Estimates, from a fitted model

For each compound: ML-estimated highest optical phonon frequency [cm⁻¹]; ML-estimated thermal conductivity [W/m·K]
LuIO₂ (space group R3̄m), 657 3.50
MgGd₁.₁₈Rh₀.₈₂O₄, 671 3.69
Pb₂Mn₂Se₂OF₂ (space group I4/mmm), 400 1.09
Ba₂TlAs₂O₉, 886 1.53
Cs3Lu2Br9, 198 0.54
GdBiO₄, 642 3.56
PH₄IS₄, 2412 1.44
Mn₀.₆Zn₀.₄Sb₂O₄ (space group P4₂/mbc), 720 1.66
KAlCr2O8, 992 3.48
Zr₂P₂O, 508 5.1
CsAgO₂, 648 2.30
FeBr₃O₉, 890 2.47
Ga0.5Sn0.5Te, 186 1.43
Be₆N₆, 1025 36.1
YCuI, 214 5.1
La₂Ir₂O₇, 647 3.16
EuBaGaGeH₃, 1112 1.78